compound	functional	remark	predicted optical gap E_opt from Tauc extrapolation [eV]
a-Si0.24Te0.25Se0.51	ML-r2SCAN with HSE06's shift	a learned potential made the glass; this method failed a lab check	1.39
a-Al0.59Ba0.41O1.295	ML-r2SCAN with HSE06's shift	a learned potential made the glass; this method failed a lab check	5.08
a-P0.91La0.05Ge0.04O2.43	ML-r2SCAN with HSE06's shift	a learned potential made the glass; this method failed a lab check	6.73
amorphous Sb59La26Nb15 oxide	ML-r2SCAN with HSE06's shift	a learned potential made the glass; this method failed a lab check	3.84
a-Si0.79Ge0.15Sr0.06O1.94	ML-r2SCAN with HSE06's shift	a learned potential made the glass; this method failed a lab check	6.06
a-Al0.67Nb0.33O1.83	ML-r2SCAN with HSE06's shift	a learned potential made the glass; this method failed a lab check	4.40
amorphous P86Mg14 oxide	ML-r2SCAN with HSE06's shift	a learned potential made the glass; this method failed a lab check	7.41
Si–B–Hf–O glass (13.7 at.% Si, 11.3 at.% B, 10.2 at.% Hf and 64.8 at.% O)	ML-r2SCAN with HSE06's shift	a learned potential made the glass; this method failed a lab check	6.26
amorphous Hf85Mo10Al5 oxide	ML-r2SCAN with HSE06's shift	a learned potential made the glass; this method failed a lab check	4.05
a-Hf0.66Ti0.16W0.1Ta0.08O2.14	ML-r2SCAN with HSE06's shift	a learned potential made the glass; this method failed a lab check	4.16
amorphous Sb60Ge40 oxynitride with 34% N	ML-r2SCAN with HSE06's shift	a learned potential made the glass; this method failed a lab check	3.12
amorphous Y67Nb18La9P6 oxide	ML-r2SCAN with HSE06's shift	a learned potential made the glass; this method failed a lab check	4.65
a-In0.32Al0.31Hf0.21Sn0.16O1.685	ML-r2SCAN with HSE06's shift	a learned potential made the glass; this method failed a lab check	3.49
a-Si0.94Hf0.06O2	ML-r2SCAN with HSE06's shift	a learned potential made the glass; this method failed a lab check	6.98
a-As0.14Sb0.37Se0.49	ML-r2SCAN with HSE06's shift	a learned potential made the glass; this method failed a lab check	1.18
a-Al0.5Ga0.5O1.5	ML-r2SCAN with HSE06's shift	a learned potential made the glass; this method failed a lab check	4.09